{"compound": "GeSe(100)/K2Te(110), coincidence cell 2", "method": "ML-r2SCAN+rVV10 with HSE06 band edges", "valence offset (film less substrate) [eV]": 0.7}
{"compound": "RbTmS2(10-14)/MgF2(101), coincidence cell 3", "method": "ML-r2SCAN+rVV10 with HSE06 band edges", "remark": "4f levels left out", "valence offset (film less substrate) [eV]": 4.9}
{"compound": "AgAlTe2(110)/NaHoS2(0001)", "method": "ML-r2SCAN+rVV10 with HSE06 band edges", "remark": "4f levels left out", "valence offset (film less substrate) [eV]": -0.9}
{"compound": "BaSe(100)/Pb3O4(100)", "method": "ML-r2SCAN+rVV10 with HSE06 band edges", "valence offset (film less substrate) [eV]": 0.9}